compound  space group  theory  electronic DOS at the Fermi energy [per eV per atom]
monoclinic CaY4Sn3Au16  Cm  ML-r²SCAN  0.35
hexagonal Ba12Sr9Ti3In4Ga8  P-62m  ML-r²SCAN  0.53
Mn3ZnGa8Ni12  C2/m  ML-r²SCAN  0.44
Y4AuAsSe2  P2/m  ML-r²SCAN  0.55
Sr4Ho5Al4Sb4  P63/mcm  ML-r²SCAN+rVV10  0.37
rhombohedral BaPtCuZn  R3m  ML-r²SCAN  0.41
CuAgSi  F-43m  ML-r²SCAN  0.35
hexagonal Zr10Sn3Bi3  P-62m  ML-r²SCAN  0.61
tetragonal Ti2Nb5Fe  I4/mmm  ML-r²SCAN  1.3
cubic Rb2TlHg4F12  Im-3  ML-r²SCAN  0.17
monoclinic Y6Al3Pt7  C2/m  ML-r²SCAN  0.59
rhombohedral Cu2SiPt  R-3m  ML-r²SCAN  0.28
monoclinic Cs3Na2Ti8O18  C2/m  ML-r²SCAN  0.13
tetragonal Ta4OsAu2  I4/mmm  ML-r²SCAN  0.64
tetragonal Hf6Mn3Fe15Pt8Rh4  I4/mcm  ML-r²SCAN  0.56
Ga2SnRh  P21/m  ML-r²SCAN+rVV10  0.33